Calculated results with some random noise added

formula, space group, case, theory, remark, result
beta-gallium sesquioxide, -, C_O–Ge_Ga pair, approximate HSE06, the host may rearrange around C_O–Ge_Ga(+7); C_O–Ge_Ga(+7) may not be converged; C_O(+5) may not be converged, binding energy of the complex for C_O (q = +5) + Ge_Ga (q = +1) + h⁺ → (C_O–Ge_Ga) (q = +7) (positive means attraction) -0.25 eV
zinc-blende SiGe, F-43m, "P on Ge's site next to P on Ge's site, an ordered alloy", approximate HSE06, P_Ge–P_Ge can rearrange into a lower defect, binding energy of the complex for E_F at the VBM (positive means attraction) -0.38 eV